Machine-learning estimates, not calculations

Cmcm Hf3AlN(021) on C2/m Ga2O3(100) by estimated r2SCAN+rVV10 (remark: this method failed a lab check: work of separation) => W_sep 2.5 J m⁻²
orthorhombic Ni₂Si(001) deposited on rhombohedral BaSnF₆(011̄2) by estimated r2SCAN+rVV10 (remark: this method failed a lab check: work of separation) => W_sep 0.8 J m⁻²
Cmc21 BaMgF4(010) on I4/m Ba2CaWO6(101) by estimated r2SCAN+rVV10 => W_sep 1 J m⁻²
P6/mmm TiB2(10-11) on P-3m1 CaI2(0001) by estimated r2SCAN+rVV10 (remark: this method failed a lab check: work of separation) => W_sep 0.3 J m⁻²
delafossite PtCoO₂(0001) deposited on cubic BaMoO₃(100) by estimated r2SCAN+rVV10 => W_sep 3.4 J m⁻²
Fm-3m Rh(100) on Immm K2PtS2(011) by estimated r2SCAN+rVV10 (remark: this method failed a lab check: work of separation) => W_sep 1.4 J m⁻²
anti-ThCr2Si2-type Gd₂BiO₂(101) deposited on orthorhombic Rh₂O₃(100) by estimated r2SCAN+rVV10 (remark: this method failed a lab check: work of separation) => W_sep 2.4 J m⁻²
Pt(001) coating on Ta-terminated Ta₂AlC(0001) by estimated r2SCAN+rVV10 (remark: this method has passed no lab check, and failed one on pairs that react) => W_sep 6.7 J m⁻²
hexagonal NiAs(101̄0) deposited on hexagonal Tc(0001) by estimated r2SCAN+rVV10 => W_sep 3.1 J m⁻²
cubic YPd₃(110) deposited on orthorhombic Na₃AgO₂(110) by estimated r2SCAN+rVV10 (remark: this method failed a lab check: work of separation) => W_sep 1.6 J m⁻²
cubic YPd₃(111) deposited on hexagonal Be(0001) by estimated r2SCAN+rVV10 => W_sep 3.4 J m⁻²
I4/m Ti4O5(101) on I4/mmm In(101) by estimated r2SCAN+rVV10 => W_sep 2.2 J m⁻²
monoclinic TiO(201̄) deposited on cubic TmMg(110) by estimated r2SCAN+rVV10 => W_sep 2.3 J m⁻²
P213 RuGe(100) on P42/mnm Bi2MgO6(100) by estimated r2SCAN+rVV10 => W_sep 3 J m⁻²
Pm-3m Fe4N(111) on P63/mmc BaAgP(0001) by estimated r2SCAN+rVV10 (remark: this method failed a lab check: work of separation) => W_sep 0.9 J m⁻²
CsCl-type TiRe(110) deposited on tetragonal Th₂N₂Te(103) by estimated r2SCAN+rVV10 (remark: this method failed a lab check: work of separation) => W_sep 2.6 J m⁻²
cubic Fe(110) deposited on orthorhombic Ag₂SO₄(011) by estimated r2SCAN+rVV10 (remark: this method failed a lab check: work of separation) => W_sep 1.5 J m⁻²
full-Heusler Co₂FeAl(110) deposited on rhombohedral CaGa₂As₂(112̄0) by estimated r2SCAN+rVV10 (remark: this method failed a lab check: work of separation) => W_sep 2.2 J m⁻²
Pnnm Pd2B(101) on P-3m1 Ni2In3(10-10) by estimated r2SCAN+rVV10 => W_sep 2.7 J m⁻²
tetragonal Cs₂HgO₂(001) deposited on trigonal Te(101̄0) by estimated r2SCAN+rVV10 => W_sep 0.3 J m⁻²
tetragonal WSi₂(001) deposited on cubic BeSe(110) by estimated r2SCAN+rVV10 (remark: this method failed a lab check: work of separation) => W_sep 0.8 J m⁻²
I4/mmm SrGa4(103) on I41md NbAs(001) by estimated r2SCAN+rVV10 => W_sep 2.8 J m⁻²
tetragonal InBi(001) deposited on hexagonal VB₂(101̄2) by estimated r2SCAN+rVV10 => W_sep 1.9 J m⁻²
orthorhombic NiSi(001) deposited on orthorhombic LaBO₃(101) by estimated r2SCAN+rVV10 (remark: this method failed a lab check: work of separation) => W_sep 1.1 J m⁻²